Estimates, from a fitted model

Columns: ML-estimated highest phonon frequency [meV]; ML-estimated formation energy [eV per atom]
Ca₃Pr₆Sm₄S₁₈ | 42 -2.35
Co2S3 | 50 -0.53
SmPSe₄ | 56 -1.01
BeAl1.9917Cr0.0067Fe0.0014V0.0002O4 [Pnma] | 110 -3.42
Br₂O₆Zn | 110 -0.36
I₄K₂Pt | 24 -1.06
KZr₅Au | 28 -0.19
NiErHO₃ | 210 -2.35
Cs₆BiAs₄F₂₁ | 76 -2.55
Te3N | 70 0.30
cubic As₀.₀₃Gd₀.₉₇O₀.₇H₁.₆ [Fm-3m, No. 225] | 170 -1.72
Ge₀.₄Sn₀.₄In₀.₁₉₆Ga₀.₀₀₄Te | 19 -0.28
K3IN2O6 | 150 -1.00
SeF4 | 94 -1.68
Ta₁₀SiC₅ | 86 -0.64
NbPd₃O₄F₃ | 100 -1.69